Estimates, from a fitted model

ML-estimated temperature of fusion [K]
Na0.6Rb0.4Br, 913
As2GeSr, 1229
Sm26Ru8W9, 1196
OsSc2, 1831
CsMn, 663
Ho6InRu2, 1306
Gd3Hg4Pr, 1367
F3Zr, 1153
Br10GeRu2, 498
RhB2, 1771
Lu0.1Tm0.9Cr4Al8, 1620
K0.15Cs0.85Cl (space group Fm-3m), 894
C2ErF6Li, 805
BrLi4NdO11Te4, 1072
BPt2, 1526
YP2, 1713
Au2Br9Sm, 519
Gd26Ru8Mg9, 1099
Cs2AgSb, 838
Gd26Pd8Pb9, 1410
Cl4PdRb2, 753
K2S3Si, 970
Pb9Pd2Sr4, 921
CrFS3Te, 880
Al2Si, 950
PdSiTa, 2067
Dy26Cr8Ga9 (space group P4/mbm), 1308
Ru8Sn9Sr26, 1219
Mn3Rh11 (space group C2/m, #12), 1938
CsEuO2, 1812
Br3Lu, 1227
Ta0.4Nb0.6C0.94, 3708